Compound; Symmetry; Method; ρ(300 K) [uOhm cm]
CrRu2Rh2; Cmcm; ML-PBEsol + spin-orbit coupling; 21.8